Properties predicted by machine learning for possibly hypothetical materials:

[ML-HSE06+SOC] AlSb/In0.1875Ga0.8125As0.25Sb0.75 interface (substrate: GaSb(001)) (remark: this method failed a lab check): valence-band offset (AlSb minus In0.1875Ga0.8125As0.25Sb0.75) = -0.36 eV
[ML-r2SCAN] ZrPtAl [P-6m2]: plasma frequency = 5.14 eV
[ML-r2SCAN+rVV10] CsDyMgTe3 [Cmcm], T = 300 K: isotope-pure lattice thermal conductivity (LTC) = 1.09 W/(m K)
[ML-r2SCAN+rVV10 with HSE06 band edges] Cd(0001) deposited on ThO2(111): n-SBH = 2.37 eV
[ML-r2SCAN] BaGe on ZnO(0001): interface energy = -1.12 J/m^2
[ML-r2SCAN+rVV10] AgCu4Mg9BeAl5Te20 [P1]: incompressibility = 46.9 GPa
[ML-r2SCAN with hybrid band edges] amorphous Ti0.9B0.1O1.19N0.51/GaN insulator-semiconductor interface (remark: a learned potential made the glass; this method failed a lab check): electron tunneling barrier = 0.20 eV
[ML-r2SCAN] Na dissolved in Au at 750 K: Gibbs free energy of grain boundary segregation = -0.22 eV
[ML-r2SCAN+rVV10] I4/mmm Pt2Si(100) on I41/amd Mo2N(001) (remark: this method failed a lab check): work of separation (WoS) = 2.98 J/m^2
[ML-r2SCAN] Cs4NaF9 [P-1] (remark: without LO-TO splitting): highest Γ-point phonon frequency = 493 cm⁻¹
[ML-r2SCAN] interface between Be3Ta and amorphous Al2O3 (remark: a learned potential made the glass; this method failed a lab check): effective work function (EWF) = 3.80 eV
[ML-HSE06+SOC] In0.4375Ga0.5625As0.1875P0.8125/AlP interface (substrate: InP(110)) (remark: this method failed a lab check): valence-band offset (In0.4375Ga0.5625As0.1875P0.8125 minus AlP) = 0.44 eV
[ML-r2SCAN] BaIr5B3 [Cm]: resistivity ρ at 300 K = 41.7 micro-ohm cm
[ML-r2SCAN with hybrid band edges] amorphous Sm0.9La0.1O1.5/GaN insulator-semiconductor interface (remark: a learned potential made the glass; this method failed a lab check; 4f levels left out): electron tunneling barrier = 1.25 eV
[ML-r2SCAN] LiAl(CN2)2 [Pbcn], neutral C vacancy, C-rich: formation energy E_f = 3.07 eV
[ML-HSE06+SOC] Ge0.71875Si0.28125/In0.3125Al0.6875As0.875P0.125 interface (substrate: InP(001)) (remark: this method failed a lab check): conduction-band offset (In0.3125Al0.6875As0.875P0.125 minus Si0.28125Ge0.71875) = 0.57 eV
[ML-r2SCAN] Mg2AlSiAgSe6 [P-1]: predicted E_gap = 2.36 eV
[ML-r2SCAN+rVV10] C8H12CuN2O8S2 [P21/c]: predicted E_gap = 1.69 eV
[ML-r2SCAN] BiTaSeS2 [Pma2]: predicted E_gap = 0.00 eV
[ML-r2SCAN+rVV10] non-crystalline Al20.8Si17.9Zr2.9O29.2N29.2 (remark: a learned potential made the glass): formation energy E_f = -2.13 eV per atom
[ML-r2SCAN+rVV10] Sr2Zn2Sn [P-6m2]: shear modulus of elasticity = 23.7 GPa
[ML-r2SCAN] PbZrO3 [Imma]: incompressibility = 157 GPa
[ML-r2SCAN] La2Ni3 on AlGaN2(10-10): interface energy = 0.08 J/m^2
[ML-r2SCAN+rVV10 with HSE06 band edges] Co(0001) deposited on ZnGa2O4(001): n-SBH = 1.12 eV
[ML-r2SCAN] InAl3P4(230) slab [Pmn21]: surface energy γ = 0.84 J/m^2
[ML-HSE06] K12(BO5)(BO4)3 [P-1]: predicted E_gap = 4.60 eV
[ML-r2SCAN] YZn3As3 [Ama2], temperature: 300: r2SCAN-BTE orientationally averaged lattice thermal conductivity at 300 K in the isotopically pure limit = 1.78 W/(m K)
[ML-r2SCAN] Li3YN2 [P-3m1], one lithium and one yttrium atom with their lattice sites swapped, charge: 0: swap energy ΔE_swap for two nearby atoms = 2.17 eV
[ML-r2SCAN with HSE06 band edges] NbPt2 on BAs(001) (remark: this method failed a lab check): n-SBH = 1.37 eV
[an ML model of a learned potential] amorphous Si78Y22 oxide: density (d) = 2.81 g/cm^3
[ML-r2SCAN with HSE06's shift] non-crystalline Te21.2Si6.7Ge3.4B2.4O66.3 (remark: a learned potential made the glass; this method failed a lab check): predicted Tauc gap = 3.75 eV
[ML-r2SCAN+rVV10] Tl(0001) on VN(110) (rock salt structure) (remark: this method failed a lab check): interfacial cleavage energy = 1.46 J/m^2